Surrogate-model predictions for possibly hypothetical materials

ML-r2SCAN+rVV10 gives the YPO₄(100) (zircon structure)/Bi(0001) interface (remark: this method failed a lab check) a work of separation (WoS) of 0.3 J m-2.

ML-r2SCAN+rVV10 predicts that Cd(0001) on HfSi2(101) (C49 structure) (remark: this method failed a lab check) has a work of separation (WoS) of 1.3 J m-2.

ML-r2SCAN+rVV10 gives the SrO-ended SrTiO₃(001) (cubic perovskite structure)/Sb(0001) interface (remark: this method failed a lab check) a work of separation (WoS) of 0.4 J m-2.

ML-r2SCAN+rVV10 gives the Mo-ended MoB₂(0001) (rhombohedral MoB₂ structure)/CuZn(110) interface (remark: this method failed a lab check) a work of separation (WoS) of 4.0 J m-2.

ML-r2SCAN+rVV10 gives the HfC(110) (rock salt structure)/Pt(111) interface (remark: this method failed a lab check) a work of separation (WoS) of 5.0 J m-2.

ML-r2SCAN+rVV10 gives the TiO₂(001) (anatase structure)/Al₃Sc(111) interface (remark: this method failed a lab check) a work of separation (WoS) of 1.5 J m-2.

ML-r2SCAN+rVV10 predicts that the CoSi(110) (FeSi structure)/Cr(110) interface (remark: this method failed a lab check) has a work of separation (WoS) of 4.0 J m-2.

ML-r2SCAN+rVV10 gives the VB(111) (CrB structure)/AgMg(110) interface (remark: this method failed a lab check) a work of separation (WoS) of 2.6 J m-2.

ML-r2SCAN+rVV10 gives the LiNbO₃(112̄0) (lithium niobate structure)/Ga(010) interface (remark: this method failed a lab check) a work of separation (WoS) of 0.8 J m-2.

ML-r2SCAN+rVV10 gives the Si₂N₂O(110) (sinoite structure)/Ni(111) interface (remark: this method failed a lab check) a work of separation (WoS) of 2.1 J m-2.

ML-r2SCAN+rVV10 predicts that Os(0001) on Li3PO4(010) (lithiophosphate structure) (remark: this method failed a lab check) has a work of separation (WoS) of 0.8 J m-2.

ML-r2SCAN+rVV10 predicts that the CaO(001) (rock salt structure)/AgMg(110) interface (remark: this method failed a lab check) has a work of separation (WoS) of 0.7 J m-2.